Machine-learning estimates for possibly hypothetical materials (not calculations):

With ML-DFT (r2SCAN), we obtain for monoclinic P₂Te₄O₁₃ [P2₁/c, no. 14] an electronic permittivity by r2SCAN of 3.94.

Calculations on amorphous Ge20Sb21Te31Se28 with ML-r2SCAN+rVV10 (remark: a learned potential made the glass) yield a density of 5.27 g/cm³.

Calculations on monoclinic ZnAl₁₀O₁₆ [Cm, no. 8] with ML-r2SCANh yield a static permittivity of 8.7.

Calculations on rhombohedral Mn₈Te₄SO₃ [R3m, no. 160] (carriers: both) with ML-HSE06 with spin-orbit coupling where it matters, averaged at 300 K, over all directions yield a mean hole mass in HSE06 of 0.61 mₑ.

With ML-DFT (r2SCAN), we obtain for tetragonal ScHf₇Os₈ [P4/mmm, no. 123] a shear modulus of 127 GPa.

With ML-r2SCAN+U, we obtain for monoclinic aluminium orthoborate [C2/c, no. 15] a hole mass of 2.79 m_e.

With ML-hybrid DFT (HSE06), we obtain for Cr on V's site in Sr5V3O12F [P63/m] (remark: further charges may be stable) a transition level above valence band (+1/0) of 2.76 eV.

With ML-DFT (r2SCAN), we obtain for amorphous Al₀.₆₇Si₀.₂Hf₀.₁₃O₁.₆₆₅ (remark: a learned potential made the glass) a static dielectric constant of 8.7.

Calculations on the GaSb/In₀.₃₁₂₅Al₀.₆₈₇₅As₀.₇₅Sb₀.₂₅ interface (substrate: InP(001)) with ML-HSE06 with spin–orbit coupling (remark: this method failed a lab check) yield a hole barrier from the first layer into the second of 0.91 eV.

With ML-DFT (PBEsol), we obtain for the (11-21) face of hexagonal La₈Ru₃Si₁₂ [P-6m2, no. 187] a work function of 3.46 eV.

Calculations on the As_Ga–Ga_As double antisite in tetragonal ordered GaAs₀.₅P₀.₅ [I-42d, no. 122] (charge: 0) with ML-r2SCAN+rVV10 yield an energy to exchange two nearby atoms of 2.91 eV.

Calculations on the (012) face of monoclinic RhTeGa [P2₁/c, no. 14] with an ML model of the study of adsorption in HSE06+D4 (starting from r2SCAN+rVV10's structures) yield an adsorption energy of O by HSE06+D4 of 0.95 eV.

Calculations on Mo3Os on amorphous Al2O3 with ML-DFT (r2SCAN) (remark: a learned potential made the glass) yield a unrelaxed work of separation of 2.38 J/m².

Calculations on MgGe2Te4 [Pnma] with ML-DFT (r2SCAN) yield a predicted band gap of 0.49 eV.

With ML-hybrid DFT (HSE06), we obtain for rhombohedral NaIn₂SbO₆ [R3, no. 146] a predicted band gap of 3.33 eV.

Calculations on the In₀.₅Ga₀.₅P₀.₁₂₅Sb₀.₈₇₅/Ga₀.₈₇₅In₀.₁₂₅Sb interface (substrate: CdS₀.₆₈₇₅Se₀.₃₁₂₅(110)) with ML-HSE06 with spin–orbit coupling (remark: this method failed a lab check) yield a hole barrier from the first layer into the second of -0.02 eV.

With ML-HSE06, on the structure from r2SCAN+U, we obtain for orthorhombic Li₃NiO₃ [Pnnm, no. 58] an electronic permittivity of 3.74.

Calculations on SrMgCo4O8 [P-31m] with ML-hybrid DFT (HSE06) yield a predicted band gap of 4.06 eV.

Calculations on amorphous B94Nb6 oxide with ML-r2SCAN with HSE06's shift (remark: a learned potential made the glass; this method failed a lab check) yield a predicted Tauc gap of 5.34 eV.

Calculations on amorphous Zr₀.₁₂Si₀.₂H₀.₆₈ (ρ = 1.772 g/cm³) with ML-r2SCAN+rVV10 (remark: a learned potential made the glass) yield a formation energy of -0.15 eV/atom.

Calculations on the (1-10) face of triclinic TlW₂(PO₂)F₁₄ [P-1, no. 2] with ML-r2SCAN+rVV10 yield an ionization energy of 9.01 eV.

Calculations on the Ga₀.₃₁₂₅In₀.₆₈₇₅As/In₀.₆₂₅Al₀.₃₇₅As₀.₈₇₅P₀.₁₂₅ interface (substrate: InP(001)) with ML-HSE06 with spin–orbit coupling (remark: this method failed a lab check) yield a hole barrier from the first layer into the second of 0.27 eV.

Calculations on V(Cu) migration in tetragonal copper dinitrate [I4₁/a, no. 88] (ion charge: 2, path: the easiest) with ML-r2SCAN on a learned potential's paths yield a migration barrier of 1.25 eV.

Calculations on AlAs0.9375Sb0.0625/In0.25Ga0.75As on InAs(001) with ML-HSE06 with spin–orbit coupling (remark: this method failed a lab check) yield an electron barrier from the first layer into the second of -0.67 eV.

With ML-r2SCAN+rVV10 with HSE06 band edges, we obtain for a hexagonal ZnS(10-10) [4H polytype]/Ag₂SO₄(001) junction a valence offset (film less substrate) of 0.36 eV.

Calculations on C17H14CuN5S [P-1] with ML-hybrid DFT (HSE06) yield a predicted band gap of 2.55 eV.

Calculations on monoclinic SbAs₃O₉ [Cc, no. 9] with ML-hybrid DFT (HSE06) yield a predicted band gap of 4.75 eV.

With ML-r2SCAN+D3, we obtain for amorphous Ga₀.₁₇Ge₀.₁₇Sb₀.₂₇S₀.₃₉ (remark: a learned potential made the glass) a formation energy of -0.26 eV/atom.

With ML-DFT (r2SCAN), we obtain for Ni3Si on diamond(111) an interface energy of 3.41 J/m².

Calculations on Al(111) on LaAlO3(10−10) (rhombohedral perovskite structure) with ML-r2SCAN+rVV10 with HSE06 band edges yield an electron barrier of 1.26 eV.

With ML-DFT (r2SCAN), we obtain for Zr5AgHg2 [I4/mcm] a bulk modulus of 108 GPa.

With ML-hybrid DFT (HSE06), we obtain for tetragonal Hf₂TiO₆ [P4₂/nmc, no. 137] a static permittivity of 47.7.